A fitted model's guesses for materials that may not exist (not first-principles results):

## β-(AlxGa1−x)2O3 (x = 0.375)/β-Al1.25In0.25Ga0.5O3 interface (substrate: β-Al1.5Ga0.5O3(001))
an ML model of a dielectric-dependent hybrid + spin-orbit coupling results
remark: this method failed a lab check
ΔE_v (β-Al0.75Ga1.25O3 relative to β-Al1.25In0.25Ga0.5O3): 0.1 eV

## PbZrO3/K0.5Na0.5Ta0.5Sb0.5O3 interface (substrate: Y0.5Bi0.5ScO3(001))
an ML model of a dielectric-dependent hybrid + spin-orbit coupling results
remark: this method failed a lab check
ΔE_v (PbZrO3 relative to K0.5Na0.5Ta0.5Sb0.5O3): 1.3 eV

## β-(AlxGa1−x)2O3 (x = 0.625)/β-Al1.25In0.25Ga0.5O3 interface (substrate: β-Al0.75Ga1.25O3(001))
an ML model of a dielectric-dependent hybrid + spin-orbit coupling results
remark: this method failed a lab check
ΔE_v (β-Al1.25Ga0.75O3 relative to β-Al1.25In0.25Ga0.5O3): 0.0 eV

## β-(AlxGa1−x)2O3 (x = 0.75)/β-(AlxIn1−x)2O3 (x = 0.75) interface (substrate: β-Al1.5Ga0.5O3(010))
an ML model of a dielectric-dependent hybrid + spin-orbit coupling results
remark: this method failed a lab check
ΔE_v (β-Al1.5Ga0.5O3 relative to β-Al1.5In0.5O3): 0.1 eV

## BaTiO3/PbZrxHf1−xO3 (x = 0.5) interface (substrate: BaHf0.75Ti0.25O3(001))
an ML model of a dielectric-dependent hybrid + spin-orbit coupling results
remark: this method failed a lab check
ΔE_v (BaTiO3 relative to PbZr0.5Hf0.5O3): -0.4 eV

## KTaxNb1−xO3 (x = 0.25)/Ba0.5Pb0.5Sn0.25Ti0.75O3 interface (substrate: NaNbO3(001))
an ML model of a dielectric-dependent hybrid + spin-orbit coupling results
remark: this method failed a lab check
ΔE_v (KTa0.25Nb0.75O3 relative to Ba0.5Pb0.5Sn0.25Ti0.75O3): -0.9 eV

## Sr0.5Pb0.5SnO3/LaAl0.25Sc0.75O3 on KTaO3(001)
an ML model of a dielectric-dependent hybrid + spin-orbit coupling results
remark: this method failed a lab check
ΔE_v (Sr0.5Pb0.5SnO3 relative to LaAl0.25Sc0.75O3): 0.5 eV

## PbZrO3/LaAl0.25Sc0.75O3 on LaYO3(001)
an ML model of a dielectric-dependent hybrid + spin-orbit coupling results
remark: this method failed a lab check
ΔE_v (PbZrO3 relative to LaAl0.25Sc0.75O3): 0.7 eV

## SrHfO3/KNbO3 on PbTiO3(001)
an ML model of a dielectric-dependent hybrid + spin-orbit coupling results
remark: this method failed a lab check
ΔE_v (SrHfO3 relative to KNbO3): -0.3 eV

## YInO3/BaHfxTi1−xO3 (x = 0.5) interface (substrate: Ba0.5Pb0.5Sn0.5Ti0.5O3(001))
an ML model of a dielectric-dependent hybrid + spin-orbit coupling results
remark: this method failed a lab check
ΔE_v (YInO3 relative to BaHf0.5Ti0.5O3): 0.2 eV

## SrZrxHf1−xO3 (x = 0.25)/SrSnO3 interface (substrate: SrTiO3(001))
an ML model of a dielectric-dependent hybrid + spin-orbit coupling results
remark: this method failed a lab check
ΔE_v (SrZr0.25Hf0.75O3 relative to SrSnO3): 0.3 eV

## β-Ga2O3/β-Al1.25In0.5Ga0.25O3 on β-Al0.25In0.25Ga1.5O3(010)
an ML model of a dielectric-dependent hybrid + spin-orbit coupling results
remark: this method failed a lab check
ΔE_v (β-Ga2O3 relative to β-Al1.25In0.5Ga0.25O3): 0.2 eV